Output of a DFT surrogate (not first-principles results)

Crystal & Symmetry & Case & Functional & Remark & Result \\
\hline
Y-In-Mg compound YInMg & Imm2 & - & ML-DFT-r2SCAN & - & E$_{form}$ -0.47 eV atom⁻¹ \\
Ti6Ga2C & P4/mmm & - & ML-DFT-r2SCAN & - & E$_{form}$ -0.51 eV atom⁻¹ \\
Nb$_3$Pt in contact with Si(001), with segregated Al & - & - & ML-r²SCAN with HSE06 band edges & this method failed a lab check & electron Schottky barrier 0.45 eV \\
NbTiSi (niobium titanium silicide) & P4/nmm & - & ML-DFT-r2SCAN & - & predicted bandgap energy 0.00 eV \\
CuHoS2 & #62 & antisite Cu on the Ho sublattice, in the growth regime where the defect forms most readily & ML-r²SCAN with HSE06 band edges & further charges may be stable & E$_{form}$ (E$_F$ at midgap) 0.21 eV \\
SnO$_2$(100) (P4$_2$/mnm)/ZrNi$_3$(10$\bar{1}$0) (P6$_3$/mmc) stack, fit 2 & - & - & ML-r²SCAN+rVV10 & this method failed a lab check & work of separation per unit area 3.30 J m-2 \\
Sr2In3Al & Cm & - & ML-DFT-r2SCAN & - & bulk modulus 41.3 GPa \\
Zr$_3$Pu$_2$C$_6$ (zirconium plutonium carbide) & C2/m & - & ML-DFT-r2SCAN & - & bulk modulus 156 GPa \\
In0.3125Ga0.6875As0.125Sb0.875/In0.5Al0.5As0.6875Sb0.3125 on In0.375Al0.625As(001) & - & - & ML-HSE06 + SOC & this method failed a lab check & conduction band offset (second layer relative to the first layer) 0.03 eV \\
LaThSe$_2$ (lanthanum thorium selenide) & R$\bar{3}$m & - & ML-DFT-r2SCAN & - & predicted bandgap energy 0.00 eV \\
BaIn$_2$(SnO$_3$)$_4$ & P$\bar{1}$ & - & ML-DFT-HSE06 & - & high-frequency dielectric constant ε$_∞$ 3.62 \\
Dy$_2$O$_3$(110) (Ia$\bar{3}$)/NbAs(001) (I4$_1$md) stack & - & - & ML-r²SCAN+rVV10 & this method failed a lab check & work of separation per unit area 2.16 J m-2 \\
CuSbAs$_2$ & I$\bar{4}$2d & (110) surface plane & ML-RPBE & - & hydrogen adsorption energy calculated with the RPBE functional -0.08 eV \\
BaZnBr$_4$ (barium zinc bromide) & Pnna & (101) surface plane, from the bulk band edges & ML-DFT-HSE06 & - & E$_{vac}$ − E$_{VBM}$ 7.87 eV \\
Cd$_3$TeS$_2$ & Cc & - & ML-DFT-HSE06 & - & predicted bandgap energy 1.70 eV \\
crystalline MoC/amorphous HfSiO$_4$ interface & - & - & ML-DFT-r2SCAN & a learned potential made the glass & unrelaxed work of adhesion 0.88 J m-2 \\
amorphous Ge35As20Se45 & - & - & ML-DFT-HSE06 & a learned potential made the glass & predicted E$_g$ (without band tails) 1.83 eV \\
Cu$_3$CrTe$_4$ (copper chromium telluride) & F$\bar{4}$3m & neutral missing Cr atom (V$_{Cr}$), chromium chemical potential at its upper limit & ML-DFT-r2SCAN & - & formation energy E$_f$ 1.56 eV \\
ZrW$_2$(111) (Fd$\bar{3}$m)/Sc$_2$Se$_3$(001) (Fddd) stack & - & - & ML-r²SCAN+rVV10 & this method failed a lab check & work of separation per unit area 2.30 J m-2 \\
Sc$_3$EuB (scandium europium boride) & Pm$\bar{3}$m & (310) surface plane & ML-r²SCAN+rVV10 & - & work function Φ 2.97 eV \\
CuScOSe & P4/nmm & missing Se atom (V$_{Se}$), at the allowed chemical potentials that minimize its formation energy & ML-r²SCAN with HSE06 band edges & further charges may be stable & E$_{form}$ (E$_F$ at midgap) 1.99 eV \\
WN(10$\bar{1}$0) (P$\bar{6}$m2)/NiO(100) (Fm$\bar{3}$m) & - & - & ML-r²SCAN+rVV10 with HSE06 band edges & this method failed a lab check & electron Schottky barrier 2.39 eV \\
AuY$_2$S (gold yttrium sulfide) & R$\bar{3}$m & - & ML-DFT-r2SCAN & - & E$_{form}$ -1.53 eV atom⁻¹ \\
ErRuGe (erbium ruthenium germanide) & P2$_1$3 & - & ML-DFT-PBEsol & - & ρ(300 K) 105 uOhm cm \\
YNbO$_4$ (yttrium niobium oxide) & C2/c & W-for-Nb substitution (W$_{Nb}$) & ML-DFT-HSE06 & further charges may be stable & E(0/+1) - E$_{VBM}$ 3.90 eV \\
PbGa$_2$Se$_2$S$_2$ & Cccm & - & ML-r²SCAN+rVV10 & - & effective mass of holes 0.71 m0 \\
junction between In$_{0.3125}$Ga$_{0.6875}$As$_{0.1875}$Sb$_{0.8125}$ and In$_{0.6875}$Ga$_{0.3125}$As$_{0.5625}$Sb$_{0.4375}$, strained to InP (001) & - & - & ML-HSE06 + SOC & this method failed a lab check & conduction band offset (second layer relative to the first layer) -0.41 eV \\
Rb$_2$Ga$_2$O(PO$_4$)$_2$ & Cmce & (130) surface plane, from the bulk band edges & ML-DFT-r2SCAN & - & E$_{vac}$ − E$_{VBM}$ 7.00 eV \\
Ga$_3$Ge$_2$As$_3$C$_4$O$_{24}$ & P$\bar{1}$ & - & ML-DFT-r2SCAN & - & E$_{form}$ -1.56 eV atom⁻¹ \\
AsBe & P6$_3$/mmc & - & ML-DFT-PBEsol & - & modulus of rigidity 34.4 GPa \\
Ca3TiO5 & C2 & Ti migration by the vacancy mechanism, charge: 2, path: the easiest & ML-HSE06 on a learned potential's paths & - & diffusion barrier 2.13 eV \\
Sr$_3$Ca$_2$Be$_3$Si$_2$O$_{12}$ & Cmmm & - & ML-DFT-r2SCAN & - & high-frequency dielectric constant ε$_∞$ 3.15 \\